Machine-learning estimates, not calculations

tetragonal Y2BiO2(001)/hexagonal NiSb(10-10) junction; ML-predicted r2SCAN+rVV10; work of separation per unit area 2.37 J/m2
tetragonal CoSn2(101)/tetragonal Ba2OTe(001) junction; ML-predicted r2SCAN+rVV10 (remark: this method failed a lab check: work of separation); work of separation per unit area 0.43 J/m2
cubic NdSe(100)/antiperovskite Ti3AlN(110) junction; ML-predicted r2SCAN+rVV10; work of separation per unit area 2.32 J/m2
cubic BaNbO3(100)/tetragonal Ba4Sb2O(001) junction; ML-predicted r2SCAN+rVV10 (remark: this method failed a lab check: work of separation); work of separation per unit area 0.95 J/m2